PtGe deposited on CdZnTe2 (001)
functional: ML-DFT-r2SCAN
areal energy density of the interface: 0.80 J/m^2

Ni8Sn3Pd4Pt9 (space group P-4)
functional: ML-DFT-r2SCAN
plasma frequency ω_p: 3.33 eV

SrCoIrP2 (space group I-4m2), P_Ir + Ir_P antisite pair, charge: 0
functional: ML-DFT-r2SCAN
E_f (close antisite pair): 2.60 eV

UMn4Ge8 (110) surface (space group I4/mmm)
functional: an ML model of the study of adsorption in HSE06 (starting from r²SCAN's structures)
energy of adsorption of CO from the Heyd–Scuseria–Ernzerhof (HSE06) functional: -1.06 eV

crystalline TaSn/amorphous ZrO2 gate stack, with 4.5 O/nm² at the interface
functional: ML-DFT-r2SCAN
remark: a learned potential made the glass
unrelaxed W_ad: 2.58 J/m^2

LaLu0.5Al0.5O3/Ag0.5K0.5NbO3 interface on Ba0.5Sr0.5Zr0.25Sn0.75O3(001)
functional: an ML model of a dielectric-dependent hybrid+SOC
remark: this method failed a lab check
CBO (second layer − the first layer): -3.61 eV

amorphous Y2O3-Al2O3-SiO2-TiO2 (31.1 mol% SiO2, 23 mol% Al2O3 and 4.9 mol% TiO2, balance Y2O3)
functional: ML-DFT-r2SCAN
remark: a learned potential made the glass
formation energy: -3.45 eV per atom

barium selenite (space group P21/c)
functional: ML-DFT-r2SCAN
hole effective mass: 5.5 m₀

Mg4PtGa (110) surface (space group Pmn21)
functional: ML-DFT-r2SCAN
meta-GGA (r2SCAN) adsorption energy for *F: -2.50 eV

Cu3Sn (100)/HfSiO4 (100) interface
functional: ML-r²SCAN+rVV10
remark: this method failed a lab check
work of separation (WoS): 0.72 J/m^2

stack with a mixed oxide of lanthanum (50%) and ytterbium (50%) between amorphous SiO2 and amorphous HfO2
functional: ML-DFT-r2SCAN
remark: a learned potential made the glass; this method failed a lab check; the HfO2 is largely crystalline
threshold voltage shift: -0.468 V

CsDyCd4Se6 (space group Pbcn)
functional: ML-DFT-HSE06
remark: 4f levels left out
estimated electronic band gap: 2.33 eV